Machine-learning estimates, not calculations

Calculations on Zr on Hf's site next to interstitial H in monoclinic HfO2 [P21/c] with ML-predicted HSE yield a binding energy (positive if they attract) (Zr_Hf(0) + H_i(+1) → Zr_Hf–H_i(+1)) of 0.01 eV.

Calculations on the N–Be complex (NSi–BeSi) in 4H-SiC [P63mc] with surrogate HSE yield a binding energy (positive if they attract) (Fermi level at the conduction band's bottom) of -0.14 eV.